{"compound": "CrSi4Sm", "space_group": "P6/mmm", "method": "ML-DFT-PBEsol", "resistivity at 300 K [μΩ cm]": 41.2}
{"compound": "(101) KO12P4Y surface", "space_group": "P2_1", "method": "ML-DFT-r2SCAN", "ionization potential [eV]": 6.84}
{"compound": "Cr2MnRb3Se6", "space_group": "C2/m", "method": "ML-DFT-r2SCAN", "predicted band gap [eV]": 0.00}
{"compound": "Ga2Te3", "space_group": "Cmcm", "method": "ML-r2SCAN+rVV10", "shear modulus [GPa]": 12.9}
{"compound": "CaCuO10Se4", "space_group": "P-1", "method": "ML-DFT-r2SCAN", "mean electron mass [electron masses]": 26.2}
{"compound": "Au3GeLa2", "space_group": "Fmmm", "method": "ML-DFT-r2SCAN", "plasma frequency [eV]": 2.85}
{"compound": "non-crystalline (Ga2O3)0.73(Al2O3)0.14(B2O3)0.13", "method": "ML-r2SCAN+rVV10", "remark": "a learned potential made the glass", "Young's modulus [GPa]": 112}
{"compound": "Cr2Pt6RbSe12Ti", "space_group": "P-3", "method": "ML-DFT-r2SCAN", "resistivity at 300 K [μΩ cm]": 131}
{"compound": "As3Hf2NaO12", "space_group": "R-3c", "system": "Se_O defect", "method": "ML-r2SCAN with HSE06 band edges", "remark": "further charges may be stable", "transition level above valence band (+1/0) [eV]": 1.90}
{"compound": "La3YAl12Si4C16", "space_group": "P-421m", "method": "ML-DFT-r2SCAN", "remark": "without LO-TO splitting", "top optical phonon [cm⁻¹]": 924}
{"compound": "Al6InNb", "space_group": "P4/mmm", "method": "ML-DFT-r2SCAN", "plasma frequency [eV]": 3.22}
{"compound": "(11-2) CuGa surface", "space_group": "C2/m", "method": "ML-RPBE", "adsorption energy of H by RPBE [eV]": 0.14}
{"compound": "Ce7Cs16PbSe24", "space_group": "Cm", "method": "ML-DFT-HSE06", "predicted band gap [eV]": 1.44}
{"compound": "Fe2NbV3(PO4)6", "space_group": "P1", "system": "at 300 K", "method": "ML-r2SCAN+U", "isotopically pure lattice thermal conductivity [W/(m K)]": 2.27}
{"compound": "KO3S2", "space_group": "Cc", "method": "ML-DFT-r2SCAN", "static permittivity": 5.58}
{"compound": "In0.4375Al0.5Ga0.0625As/In0.1875Al0.1875Ga0.625As heterostructure, strained to GaAs (110)", "method": "ML-HSE06 with spin–orbit coupling", "remark": "this method failed a lab check", "hole barrier from the first layer into the second [eV]": -0.07}